Estimated by a model fitted to DFT

hcp Er(0001) grown on tetragonal InGaSb2(100) [zincblende (110)] by ML-predicted r²SCAN+rVV10 (remark: this method failed a lab check: work of separation) -> work of separation W_sep 2.19 J m-2
tetragonal MnIr(101) grown on α-Pt2Si(101) by ML-predicted r²SCAN+rVV10 -> work of separation W_sep 3.26 J m-2
film of Cr(110) on Ti-terminated Ti2SC(0001) by ML-predicted r²SCAN+rVV10 (remark: this method has passed no lab check, and failed one on pairs that react) -> work of separation W_sep 4.15 J m-2
Cmcm YSi(010) on Pm-3m SrTiO3(110) by ML-predicted r²SCAN+rVV10 (remark: this method failed a lab check: work of separation) -> work of separation W_sep 1.44 J m-2
α-SrUO4(01-12) grown on chalcopyrite-type CuPN2(110) by ML-predicted r²SCAN+rVV10 -> work of separation W_sep 1.63 J m-2
cubic Pd13Te3(100) grown on half-Heusler TmNiSb(100) by ML-predicted r²SCAN+rVV10 (remark: this method failed a lab check: work of separation) -> work of separation W_sep 2.8 J m-2
rhombohedral Ba2BiSbO6(10-11) grown on rhombohedral CaPtF6(01-12) by ML-predicted r²SCAN+rVV10 -> work of separation W_sep 0.67 J m-2
Pnma NiSi(001) on 4H SiC(11-20) by ML-predicted r²SCAN+rVV10 (remark: this method failed a lab check: work of separation) -> work of separation W_sep 2.88 J m-2
Cmcm Sr2Ta2O7(010) on R-3m KHoS2(10-14) by ML-predicted r²SCAN+rVV10 -> work of separation W_sep 0.79 J m-2
bcc V(110) grown on orthorhombic Pd3Te2(110) by ML-predicted r²SCAN+rVV10 -> work of separation W_sep 3.89 J m-2
C40 NbGe2(10-11) grown on orthorhombic BiVO4(010) by ML-predicted r²SCAN+rVV10 (remark: this method failed a lab check: work of separation) -> work of separation W_sep 1.1 J m-2
film of Sc(0001) on Ta2O5(100) by ML-predicted r²SCAN+rVV10 (remark: this method failed a lab check: a work of adhesion's change between two substrates) -> work of separation W_sep 3.16 J m-2
γ′-Cu3Al(100) grown on cubic LaB6(111) by ML-predicted r²SCAN+rVV10 -> work of separation W_sep 1.93 J m-2
cubic LaRh2(110) grown on orthorhombic AlGaN2(100) [wurtzite (11-20)] by ML-predicted r²SCAN+rVV10 (remark: this method failed a lab check: work of separation) -> work of separation W_sep 2.15 J m-2
monoclinic Ga2O3(100) grown on tetragonal MgSiAs2(001) by ML-predicted r²SCAN+rVV10 -> work of separation W_sep 0.53 J m-2
cubic YPt3(111) grown on GaSe(0001) [P6_3/mmc] by ML-predicted r²SCAN+rVV10 (remark: this method failed a lab check: work of separation) -> work of separation W_sep 0.78 J m-2
P21/m Bi2In4S9(100) on P-4m2 AlInP2(112) [zincblende (110)] by ML-predicted r²SCAN+rVV10 -> work of separation W_sep 0.62 J m-2
orthorhombic NiSi(011) grown on CaFe2O4-type SrIn2O4(101) by ML-predicted r²SCAN+rVV10 (remark: this method failed a lab check: work of separation) -> work of separation W_sep 1.93 J m-2
bcc Mo(110) grown on tetragonal InGaSb2(100) [zincblende (110)] by ML-predicted r²SCAN+rVV10 (remark: this method failed a lab check: work of separation) -> work of separation W_sep 2.55 J m-2
tetragonal Zr3Ge(100) grown on cubic KNiF3(100) by ML-predicted r²SCAN+rVV10 (remark: this method failed a lab check: work of separation) -> work of separation W_sep 1.44 J m-2
C15 YNi2(100) grown on orthorhombic Ru5Si3(010) by ML-predicted r²SCAN+rVV10 -> work of separation W_sep 3.82 J m-2
C15 YPt2(111) grown on rhombohedral ZrCl2(0001) by ML-predicted r²SCAN+rVV10 (remark: this method failed a lab check: work of separation) -> work of separation W_sep 0.7 J m-2
cubic LiBr(110) grown on tetragonal CdZnTe2(100) [zincblende (110)] by ML-predicted r²SCAN+rVV10 -> work of separation W_sep 0.22 J m-2
orthorhombic Sr2Nb2O7(010) grown on cubic CdS(110) by ML-predicted r²SCAN+rVV10 -> work of separation W_sep 0.82 J m-2